README: all listed values are machine-learned estimates of what the stated method would give and should not be cited as calculations or measurements. Some random noise has been added.

The ML-estimated HSE06 functional places the binding energy E_b (positive if bound) for neutral pair from neutral constituents for the Ga-Sb pair (Ga(Ce)–Sb(O)) in ceria (ceric oxide) (Fm-3m) at 3.9 eV.
Within the ML-estimated HSE06 approximation, the E_b for neutral pair from neutral constituents (energy cost of separating the pair) for the W_i–Zn_i complex in CuAu-I ordered InGaAs2 (P-4m2, long-range-ordered alloy) takes the value 0.86 eV.
Evaluating the pair binding energy (isolated defects minus complex) for neutral defects for the (Ni_Ti + Br_O) complex in rutile (TiO2) with ML-estimated HSE06 gives about 3.58 eV.
What does ML-estimated HSE06 give for the binding energy Eb (energy released on pairing) for neutral defects of interstitial H next to interstitial S in 4H-SiC (P63mc)? 2.2 eV.
In the ML-estimated HSE06 description of the Sb–S complex (SbLa–SO) in rhombohedral perovskite lanthanum aluminum oxide, the binding energy (positive if they attract) (between neutral defects) is 0.79 eV.
Applied to a complex of a vacant Sb site and Sc in an interstitial position in zinc-blende GaSb, ML-estimated HSE06 gives the binding energy (positive if they attract) (between neutral defects) as 1.70 eV.
With ML-estimated HSE06, the complex binding energy for neutral defects (energy cost of separating the pair) for the Hf_Y-Ni_Y associate in cubic yttrium sesquioxide is about 1.1 eV.
The ML-estimated HSE06 functional places the binding energy (positive if they attract) (between neutral defects) for a complex of a missing Zn atom and a B atom occupying a Zn lattice site in ZnO at 2.69 eV.
